formula	functional	remark	ideal work of separation (W_sep) [J/m²]
BaAl2O4(0001) grown on cubic C(111), lattice match 2	ML-r2SCAN+rVV10	this method failed a lab check	2.47
Im-3m Li(100) on Pnma SrRuO3(010)	ML-r2SCAN+rVV10	this method failed a lab check	4.18
Mg3NF3(100) grown on PmPo(100)	ML-r2SCAN+rVV10	this method failed a lab check	0.66
Si(100) grown on SrO2(001)	ML-r2SCAN+rVV10	this method failed a lab check	4.47